README: all listed values are machine-learned estimates of what the stated method would give and should not be cited as calculations or measurements. Some random noise has been added.

Q: What is the estimated HSE06 binding energy (positive if they attract) (between neutral defects) for the (Ni_Si–O_i) defect complex in zinc blende SiGe (alloy in an ordered configuration)? A: 0.3 eV.
Next is the defect in diamond-cubic Ge (Fd-3m) made by adding an extra tungsten atom between lattice sites to a cluster of three N substituted next to a vacancy, where estimated HSE06 puts the trap binding energy (last interstitial only, all species neutral, positive if trapped) at about 4.0 eV.
Next is a layer of CuPd(110) on a substrate of tungsten trioxide (010) (monoclinic tungsten trioxide type) with hydrogen at 6.3 atoms per nm² sandwiched between them (remark: this method failed a lab check: a work of adhesion's change between two substrates), where estimated r²SCAN+rVV10 puts the work of separation at 0.52 J m⁻².
The estimated HSE06 data give the pair binding energy (neutral defects, positive = bound) for Cr on Si's site next to interstitial Cu in α-quartz SiO2 (P3221) as about 4.8 eV.
Modelling interstitial titanium sitting between the palladium monotelluride (relaxed from COD 1538227) film and the SiGe(001) surface (remark: an idealized interface) with estimated r2SCAN, one finds that the segregation energy (best interface site versus semiconductor bulk, negative values favour pile-up) is -2.32 eV.
